a film of rhombohedral CaCN2(01-12) on tetragonal SnO2(110), coincidence cell 3 was studied in ML-r2SCAN+rVV10 (remark: this method failed a lab check), where its work of separation equals 1.07 J/m². a film of hexagonal MoSe2(0001) on tetragonal CuInS2(110), coincidence cell 2 was studied in ML-r2SCAN+rVV10 (remark: this method failed a lab check), where its work of separation equals 0.29 J/m². a film of tetragonal MgF2(110) on InSe(0001) (P63/mmc) was studied in ML-r2SCAN+rVV10 (remark: this method failed a lab check), where its work of separation equals 0.23 J/m². a film of rhombohedral RbTmO2(0001) on monoclinic As2Se3(010) was studied in ML-r2SCAN+rVV10 (remark: this method failed a lab check), where its work of separation equals 0.32 J/m². a film of trirutile Bi2MgO6(100) on cubic PbSe(100) was studied in ML-r2SCAN+rVV10 (remark: this method failed a lab check), where its work of separation equals 1.26 J/m². Within ML-r2SCAN+rVV10, a film of tetragonal YPO4(100) on tetragonal ThOSe(001), coincidence cell 2 (remark: this method failed a lab check) is found to have a work of separation of 0.53 J/m². Within ML-r2SCAN+rVV10, a film of cubic ErSb(100) on cubic RuSi(100) (remark: this method failed a lab check) is found to have a work of separation of 2.19 J/m². Within ML-r2SCAN+rVV10, Fm-3m NiSi2(110) on R-3m RbErS2(0001), fit 2 (remark: this method failed a lab check) is found to have a work of separation of 0.35 J/m². Within ML-r2SCAN+rVV10, a film of orthorhombic Te2SO7(010) on orthorhombic Si2CN4(100) (remark: this method failed a lab check) is found to have a work of separation of 0.44 J/m². Cmcm ZrSi2(010) on P-3m1 CaMg2As2(0001) was studied in ML-r2SCAN+rVV10 (remark: this method failed a lab check), where its work of separation equals 1.42 J/m². Fm-3m CaSe(100) on R-3m KNdTe2(10-14) was studied in ML-r2SCAN+rVV10 (remark: this method failed a lab check), where its work of separation equals 0.65 J/m². Fm-3m Pt(110) on R-3m KPrS2(10-14) was studied in ML-r2SCAN+rVV10 (remark: this method failed a lab check), where its work of separation equals 1.93 J/m². Within ML-r2SCAN+rVV10, a film of orthorhombic OsP2(101) on rhombohedral AlF3(10-14) (remark: this method failed a lab check) is found to have a work of separation of 0.71 J/m². Within ML-r2SCAN+rVV10, a film of tetragonal CdSnAs2(110) on cubic BaZrO3(110) (remark: this method failed a lab check) is found to have a work of separation of 1.10 J/m². a film of cubic NaCl(110) on orthorhombic K2PtS2(001) was studied in ML-r2SCAN+rVV10 (remark: this method failed a lab check), where its work of separation equals 0.40 J/m². Pm-3m LaPd3(100) on Cmcm CrB(111) was studied in ML-r2SCAN+rVV10 (remark: this method failed a lab check), where its work of separation equals 3.62 J/m². Within ML-r2SCAN+rVV10, Pm-3m HfRu(110) on I-42d ZnSnAs2(110) (remark: this method failed a lab check) is found to have a work of separation of 2.62 J/m². Fm-3m Mg2Ge(110) on P-3m1 Hf2N2S(01-11) was studied in ML-r2SCAN+rVV10 (remark: this method failed a lab check), where its work of separation equals 0.94 J/m². Within ML-r2SCAN+rVV10, a film of fcc Al(110) on tetragonal NbTe4(100) (remark: this method failed a lab check) is found to have a work of separation of 0.82 J/m². a film of tetragonal ZrO2(100) on cubic BaSnO3(100) was studied in ML-r2SCAN+rVV10 (remark: this method failed a lab check), where its work of separation equals 1.95 J/m². P6/mmm TiB2(10-12) on P-3m1 CaZn2P2(0001) was studied in ML-r2SCAN+rVV10 (remark: this method failed a lab check), where its work of separation equals 2.59 J/m². a film of B2 TbMg(110) on tetragonal ZrO2(101), coincidence cell 3 was studied in ML-r2SCAN+rVV10 (remark: this method failed a lab check), where its work of separation equals 1.88 J/m². a film of body-centered tetragonal In(101) on cubic CdS(100), coincidence cell 2 was studied in ML-r2SCAN+rVV10 (remark: this method failed a lab check), where its work of separation equals 0.88 J/m². Within ML-r2SCAN+rVV10, I-42d CuGaS2(110) on Fm-3m TiC(100), fit 2 (remark: this method failed a lab check) is found to have a work of separation of 0.96 J/m². Fm-3m LaSe(100) on I-4 Ni3P(110) was studied in ML-r2SCAN+rVV10 (remark: this method failed a lab check), where its work of separation equals 1.91 J/m². Within ML-r2SCAN+rVV10, a film of trigonal SrMg2Bi2(0001) on orthorhombic RuGa2(111) (remark: this method failed a lab check) is found to have a work of separation of 1.54 J/m². a film of cubic HfO2(111) on hexagonal NbSi2(0001) was studied in ML-r2SCAN+rVV10 (remark: this method failed a lab check), where its work of separation equals 1.67 J/m². a film of perovskite YScO3(001) on cubic BaS(100), coincidence cell 2 was studied in ML-r2SCAN+rVV10 (remark: this method failed a lab check), where its work of separation equals 0.67 J/m². Within ML-r2SCAN+rVV10, a film of monoclinic As2Se3(010) on rhombohedral InGaZnO4(11-20) (remark: this method failed a lab check) is found to have a work of separation of 0.47 J/m². Within ML-r2SCAN+rVV10, Fm-3m LaS(100) on I-42d MgSiAs2(110), fit 3 (remark: this method failed a lab check) is found to have a work of separation of 1.22 J/m². Within ML-r2SCAN+rVV10, a film of fcc Ag(100) on orthorhombic As2O5(100) (remark: this method failed a lab check) is found to have a work of separation of 1.35 J/m². a film of wurtzite-derived Zn2PN3(100) on tetragonal NiF2(101) was studied in ML-r2SCAN+rVV10 (remark: this method failed a lab check), where its work of separation equals 1.75 J/m².